Predictions of a model fitted to DFT for known or invented materials (not first-principles results).

Task: estimate the ML-r2SCAN meta-GGA result for MgCa3Al16O28 (P2).
Answer: modulus of rigidity 82 GPa

Task: estimate the ML-r2SCAN meta-GGA result for Ca2Sc3Si4 (R-3m).
Answer: modulus of rigidity 39 GPa